Neural-network predictions for materials that may not exist (not calculations)

With ML-DFT (r2SCAN), we obtain for a-Zr58Ta36P6 (remark: a learned potential made the glass) a formation energy of -0.01 eV per atom.
With ML-r2SCAN+rVV10 with HSE06 band edges, we obtain for monolayer MoSe2 on Tl(10-10) (remark: this method failed a lab check) an E_c − E_F at the interface of 0.39 eV.
Calculations on Au4CuPd2Ni (P4/mmm, no. 123) with ML-DFT (r2SCAN) yield a predicted bandgap energy of 0.00 eV.
With ML-HSE06 on a learned potential's paths, we obtain for migration of the O vacancy in AgGaMn7Sr7O16 (Cmc2_1, no. 36) (ion charge: -2, path: the easiest) a diffusion barrier of 0.79 eV.